Rough figures, taken from calculations and perturbed at random

According to approximate HSE06, the 1NN complex of Sr on the Hf sublattice with an extra H atom between lattice sites in HfO2 (space group Pca21) has a binding energy with the Fermi level at the conduction band's bottom of 0.62 eV.